Sn3Te2Se (#156) by ML-r2SCAN+rVV10 and r2SCAN -> total infrared intensity 4332 km/mol
Ca3Tl16PbBr6Cl18 (#14) by ML-r2SCAN+rVV10 and r2SCAN -> total infrared intensity 4186 km/mol
Tl(NO3)2 (#1) by ML-r2SCAN and HSE06 -> total infrared intensity 4879 km/mol
Sr2Ta2O7 (#36) by ML-r2SCAN -> total infrared intensity 14200 km/mol
ScGa7N8 (#8) by ML-r2SCAN -> total infrared intensity 14993 km/mol
K3(CrO4)F (#140) by ML-r2SCAN -> total infrared intensity 2910 km/mol
BaLaGaO4 (I4mm) by ML-r2SCAN -> total infrared intensity 5777 km/mol
monoclinic SrCrO4 by ML-r2SCAN -> total infrared intensity 3209 km/mol
LiSnAs (#186) by ML-r2SCAN+rVV10 and r2SCAN -> total infrared intensity 954 km/mol
Cu2EuSiSe3S (#8) by ML-r2SCAN -> total infrared intensity 1794 km/mol
Sr6InCr(LaO3)6 (R-3) by ML-r2SCAN+U and HSE06 -> total infrared intensity 22072 km/mol
CaAg2P4O12 (#125) by ML-r2SCAN -> total infrared intensity 12825 km/mol
Co4Al6Po15 (#15) by ML-r2SCAN -> total infrared intensity 4519 km/mol
LiRhO2 (#15) by ML-r2SCAN -> total infrared intensity 2817 km/mol
Cu3PO4 (#31) by ML-r2SCAN+U -> total infrared intensity 4130 km/mol
Ba3La2O5Te (#123) by ML-r2SCAN -> total infrared intensity 9095 km/mol
Ba5MgFeGeN6 (P21/c) by ML-r2SCAN -> total infrared intensity 12460 km/mol
K2ScGaS4 (#82) by ML-r2SCAN+rVV10 and r2SCAN -> total infrared intensity 2502 km/mol
Sn11Ge2Te10S3 (#2) by ML-r2SCAN+rVV10 and r2SCAN -> total infrared intensity 13634 km/mol
Sc3BiO7 (#20) by ML-r2SCAN and HSE06 -> total infrared intensity 11573 km/mol
InCuAsO4 (#2) by ML-r2SCAN -> total infrared intensity 3944 km/mol
Ba4SnTe5 (#79) by ML-r2SCAN+rVV10 and r2SCAN -> total infrared intensity 1748 km/mol
Sr2SiSe4 (P21/m) by ML-r2SCAN+rVV10 and r2SCAN -> total infrared intensity 1571 km/mol
BSe (#166) by ML-r2SCAN+rVV10 and r2SCAN -> total infrared intensity 147 km/mol
Tl3SiTe3 (P-1) by ML-r2SCAN -> total infrared intensity 1439 km/mol
Na2LiAs (#194) by ML-r2SCAN -> total infrared intensity 840 km/mol
La2OS2 (#14) by ML-r2SCAN -> total infrared intensity 3667 km/mol
Al2O3(OH)2 (#12) by ML-r2SCAN+U+rVV10 and HSE06 -> total infrared intensity 6997 km/mol
Sr2CaIrO6 (#87) by ML-r2SCAN -> total infrared intensity 9999 km/mol
BaCaTi2N4 (#99) by ML-r2SCAN -> total infrared intensity 15252 km/mol
Mg2BiTaO6 (#12) by ML-r2SCAN -> total infrared intensity 11201 km/mol
BaZnH4 (#36) by ML-r2SCAN -> total infrared intensity 9378 km/mol